Predictions of a model fitted to DFT for real and hypothetical materials (not simulated directly):

formula  method  remark  effective metal work function [eV]
interface between largely disordered CaFe and a-ZrO2, with 4.5 interfacial O atoms per nm²  ML-r²SCAN  a learned potential made the glass; this method failed a lab check  3.49
interface between PtMn and a-Al2O3  ML-r²SCAN  a learned potential made the glass; this method failed a lab check  4.84
interface between NbRu and a-Al2O3, with 2 interfacial O atoms per nm²  ML-r²SCAN  a learned potential made the glass; this method failed a lab check  4.27
interface between crystalline Hf3NbC4 and a-HfO2  ML-r²SCAN  a learned potential made the glass; this method failed a lab check  4.18
Sr3Sn on amorphous Al2O3  ML-r²SCAN  a learned potential made the glass; this method failed a lab check  3.20
interface between Ni3Mg and a-HfSiO4  ML-r²SCAN  a learned potential made the glass; this method failed a lab check  3.97
HfRh on amorphous Al2O3  ML-r²SCAN  a learned potential made the glass; this method failed a lab check  3.93
interface between AlY and a-ZrO2, with 4.5 interfacial O atoms per nm²  ML-r²SCAN  a learned potential made the glass; this method failed a lab check  3.51
interface between crystalline HfTaN2 and a-HfO2, with 7 interfacial O atoms per nm²  ML-r²SCAN  a learned potential made the glass; this method failed a lab check  4.39
interface between Ta3Pt and a-Al2O3, with 4.5 interfacial O atoms per nm²  ML-r²SCAN  a learned potential made the glass; this method failed a lab check  4.22
interface between SnV and a-Al2O3  ML-r²SCAN  a learned potential made the glass; this method failed a lab check  4.38
interface between Nb3Sn and a-HfO2, with 4.5 interfacial O atoms per nm²  ML-r²SCAN  a learned potential made the glass; this method failed a lab check  4.17
interface between Zn3Al and a-ZrO2  ML-r²SCAN  a learned potential made the glass; this method failed a lab check  3.75
interface between crystalline Nb3WC4 and a-SiO2  ML-r²SCAN  a learned potential made the glass; this method failed a lab check  4.11
crystalline Zr3WN4 on amorphous HfO2 with 4.5 O/nm² between them  ML-r²SCAN  a learned potential made the glass; this method failed a lab check  4.21
interface between Sb3Pd and a-Al2O3, with 4.5 interfacial O atoms per nm²  ML-r²SCAN  a learned potential made the glass; this method failed a lab check  5.32